Values estimated by a neural network for possibly hypothetical materials.

LaAgAu2 in Pmmn was studied in ML-r2SCAN meta-GGA, where its reflectance (450 nm) equals 44.2 %.
VHS2 in R3m was studied in ML-r2SCAN+rVV10, where its cohesive energy with spin-orbit coupling equals 4.14 eV/atom.